# Machine-learning estimates for known or invented materials (not simulated directly)

Sc3PbCl3O (P63/m) by ML-DFT-r2SCAN -> reflectivity for light of wavelength 650 nm 32.7 %
RuMnTiSi (F$\bar{4}$3m) by ML-DFT-r2SCAN -> reflectivity for light of wavelength 650 nm 51.6 %